Estimated by a model fitted to DFT

Compound & Theory & Work of separation [J/m²] \\
\hline
ZrSe2(0001) (P-3m1)/Ta2O5(100) (C2/c) interface & surrogate r2SCAN+rVV10 & 0.3 \\